Values estimated by a neural network for possibly hypothetical materials (not calculations):

| formula | space group | functional | result |
|---|---|---|---|
| Ca$_2$W$_2$N$_5$ | C2/m, No. 12 | ML-r²SCAN | ħω_p 1.83 eV |
| Zr$_3$Ti$_2$PbSi$_8$ | P$\bar{6}$m2, No. 187 | ML-r²SCAN | r2SCAN plasma frequency 3.38 eV |
| Co$_2$NbPd | P4/mmm, No. 123 | ML-r²SCAN | ħω_p 3.30 eV |
| ScInCuAg | F$\bar{4}$3m, No. 216 | ML-r²SCAN | ħω_p 4.76 eV |
| HfZrPdAu | P4mm | ML-r²SCAN | ħω_p 4.22 eV |
| V$_2$Al$_5$Ge | P4bm, No. 100 | ML-r²SCAN | ħω_p 2.68 eV |
| Ba$_4$YIn | P4/mmm, No. 123 | ML-r²SCAN | ħω_p 1.90 eV |
| Sc$_6$SbAs$_2$Te$_3$ | C2/m, No. 12 | ML-r²SCAN | ħω_p 3.01 eV |
| Ra$_6$Ca$_3$LaAl$_{10}$P$_2$ | Cmmm, No. 65 | ML-r²SCAN | ħω_p 1.66 eV |
| Y$_2$MnZn$_5$ | P$\bar{1}$, No. 2 | ML-r²SCAN | ħω_p 2.47 eV |
| Ag2Au3Zn6 | Cmmm | ML-r²SCAN | ħω_p 7.18 eV |
| Sc9Fe14SiGe7 | P63/mmc | ML-r²SCAN | ħω_p 1.33 eV |